Estimates for ideal, clean interfaces

[estimated r2SCAN+rVV10] P-6m2 MoP(10-10) on Pa-3 CuS2(110): work of interfacial separation = 1 J/m²